Machine-learning estimates, not calculations

ML-predicted HSE06 predicts that Sc on Ga's site next to interstitial Ga in beta-Ga2O3 has a binding energy (positive if they attract) (Sc_Ga(0) + Ga_i(+3) → Sc_Ga–Ga_i(+3)) of 0.37 eV.

estimated HSE06 predicts that substitutional Ca on the Hf site with one Ta atom in place of a host Zr atom as its nearest neighbour in HfZrO4 (space group Pc) (an ordered alloy) has a pair binding energy (Ca_Hf(-2) + Ta_Zr(-3) → Ca_Hf–Ta_Zr(-5)) of -0.62 eV.

surrogate HSE06 predicts that the C_O-Mg_Si complex in Si2N2O (space group Cmc21) has a binding energy (positive if they attract) (Fermi level at mid-gap) of -0.53 eV.

ML-HSE06 predicts that Nb on the Si site paired with a Si vacancy carrying total charge -2 in SiC (4H) has a kinetic barrier to long-range diffusion of 3.55 eV.